These calculated values have been blurred a little, so none is exact.

The approximate HSE06 data give the pair binding energy (positive = bound) for neutral defects for Li<sub>i</sub>–C<sub>Si</sub> in α-quartz silica (remark: C_Si–Li_i can rearrange into a lower defect) as 2.2 eV.
Property: pair binding energy (positive = bound) for neutral defects; system: V<sub>C</sub>–O<sub>C</sub> in 3C-silicon carbide (F-43m); approximate HSE06 value: about 2.0 eV.
Next is O<sub>i</sub>–H<sub>i</sub> in germanium, where approximate HSE06 puts the pair binding energy (positive = bound) for neutral defects at 0.99 eV.
For W<sub>Mo</sub>–Cl<sub>S</sub> in 2H-molybdenum disulfide, we find the approximate HSE06 pair binding energy (positive = bound) for neutral defects to be -0.45 eV.
As for V<sub>O</sub>–N<sub>O</sub> in cubic yttrium oxide, the pair binding energy (positive = bound) for neutral defects with approximate HSE06 comes out at 2.1 eV.
Q: What is the approximate HSE06 pair binding energy (positive = bound) for neutral defects for Sn on Ge's site next to interstitial O in diamond-cubic Ge (Fd-3m)? A: about 0.03 eV.
For the pair binding energy (positive = bound) for neutral defects for Ti<sub>Hf</sub>–Lu<sub>Hf</sub> in monoclinic hafnium oxide, the approximate HSE06 value is 0.5 eV.
The pair binding energy (positive = bound) for neutral defects for Li<sub>i</sub>–Hf<sub>Si</sub> in α-quartz silica, according to approximate HSE06, is 0.79 eV.
